Output of a DFT surrogate for known or invented materials (not calculations).

We ran ML-PBEsol on the (10-12) surface of Ti3MoC4 (P63/mmc) and found that its surface energy γ is 3.1 J/m2.